Estimates for ideal, clean interfaces

Crystal; Theory; Remark; Work of separation [J/m²]
CsCl-type NdZn (110) on cubic K2O (110); surrogate r2SCAN+rVV10; this method failed a lab check: work of separation; 1.39
C15 HfMo2 (100) on monoclinic Ir4Si5 (001); surrogate r2SCAN+rVV10; -; 4.54
M'-GdTaO4 (001) on rhombohedral ZnPtF6 (01-12); surrogate r2SCAN+rVV10; -; 1.11
half-Heusler TaRuSb (110) on orthorhombic BiInO3 (010); surrogate r2SCAN+rVV10; -; 2.61
pyrite CoS2 (100) on cubic ZnAl2O4 (100); surrogate r2SCAN+rVV10; this method failed a lab check: work of separation; 1.52
I4/mmm Bi2O2Se(103) on I-42m Cu2CdSnTe4(101); surrogate r2SCAN+rVV10; -; 0.6
Co (0001) on top of BaSO4 (100); surrogate r2SCAN+rVV10; this method failed a lab check: a work of adhesion's change between two substrates; 0.52
TiO2 (101) (P42/mnm) on tetragonal GeO2 (110); surrogate r2SCAN+rVV10; -; 1.05